RbSbS2 [R-3m, no. 166] by ML-r2SCAN+rVV10 -> formation energy with spin-orbit coupling -0.76 eV/atom
DyNi47Cu16 [P-6m2, no. 187] by ML-r2SCAN -> resistivity times mean free path 11.3 ×10⁻¹⁶ Ω m²